{"compound": "a-(WO3)0.419(ZnO)0.383(B2O3)0.15(P2O5)0.048", "method": "ML-r2SCAN+rVV10", "remark": "a learned potential made the glass", "energy of formation from the elements [eV atom⁻¹]": -2.2}
{"compound": "monolayer PtTe2 on 1T-TaSe2", "method": "ML-r2SCAN+rVV10 with HSE06 band edges", "remark": "this method failed a lab check", "n-type Schottky barrier height [eV]": 0.8}
{"compound": "BaAl4O7", "space_group": "C2/c", "method": "ML-r²SCAN", "shear modulus G [GPa]": 49}
{"compound": "Sr11Si4O19", "space_group": "I-4m2", "system": "(118) surface plane, from the bulk band edges", "method": "ML-r2SCAN+U", "ionization energy [eV]": 4.1}
{"compound": "GaSb/InAs0.1875P0.8125 on InP(001)", "method": "ML-HSE06 + spin-orbit coupling", "remark": "this method failed a lab check", "conduction band step from GaSb to InAs0.1875P0.8125 [eV]": -0.6}
{"compound": "TaOAt2", "space_group": "C2/m", "system": "migration of the Ta interstitial, ion charge: 2, path: the easiest", "method": "ML-HSE06 on a learned potential's paths", "diffusion barrier [eV]": 1.2}
{"compound": "amorphous Ge28Bi63Sb9", "method": "ML-r2SCAN with HSE06's shift", "remark": "a learned potential made the glass; this method failed a lab check", "predicted E_Tauc [eV]": 0.6}
{"compound": "Cr3VN2", "space_group": "P-3m1", "method": "ML-GGA-PBEsol", "predicted E_gap [eV]": 0.0}
{"compound": "BaLi2SnSe2S2", "space_group": "C2", "method": "ML-r2SCAN and r2SCAN+rVV10", "ε(0)": 10}
{"compound": "In2Hf3S6", "space_group": "C2/m", "system": "(80-1) surface", "method": "ML-r²SCAN", "surface energy [J m⁻²]": 0.3}
{"compound": "TbRu2NGe", "space_group": "P-62m", "method": "ML-r²SCAN", "intrinsic resistivity at 300 K [μΩ cm]": 37}
{"compound": "Ca5Al2Bi6", "space_group": "Pbam", "system": "(120) surface", "method": "ML-r2SCAN+rVV10", "workfunction [eV]": 3.9}
{"compound": "TiRu2Cu", "space_group": "I4/mmm", "system": "(112) surface plane", "method": "ML-r²SCAN", "OOH adsorption energy (r2SCAN) [eV]": 2.4}
{"compound": "Mn3WO8", "space_group": "Imm2", "method": "ML-r2SCAN+U", "CBM effective mass [m_0]": 2.2}
{"compound": "VNaO3", "space_group": "Pnma", "system": "Na/V site exchange, charge: 0", "method": "ML-r²SCAN", "formation energy of a close antisite pair [eV]": 3.6}
{"compound": "Pt2Sn3 contact to 3C-SiC(001)", "method": "ML-r2SCAN with HSE06 band edges", "remark": "this method failed a lab check", "n-type Schottky barrier height [eV]": 0.7}
{"compound": "Cs2Fe3NpO6", "space_group": "C2/m", "method": "ML-HSE", "predicted E_gap [eV]": 2.2}
{"compound": "La13Nd3O24", "space_group": "P1", "method": "ML-r²SCAN", "hole effective mass mh* [m_0]": 7}
{"compound": "melilite-type La2Be2GeO7", "method": "ML-HSE", "electronic contribution to the dielectric constant": 3.5}
{"compound": "calcium pyrotantalate", "space_group": "C2/m", "system": "(100) surface plane", "method": "ML-r²SCAN", "ionization energy [eV]": 6.2}
{"compound": "Na3Ag3P2", "space_group": "I-4c2", "method": "ML-r²SCAN", "CBM effective mass [m_0]": 0.26}
{"compound": "TlCdB5O10", "space_group": "P2_1/c", "method": "ML-r²SCAN", "optical dielectric constant calculated with r2SCAN": 3.6}
{"compound": "strontium peroxide", "space_group": "Pnma", "method": "ML-r2SCAN, without spin-orbit coupling, over all directions", "CBM effective mass [m_0]": 0.8}
{"compound": "FrSO2F", "space_group": "P2_1/m", "system": "(10-1) surface plane, from the bulk band edges", "method": "ML-HSE", "ionization energy [eV]": 7.0}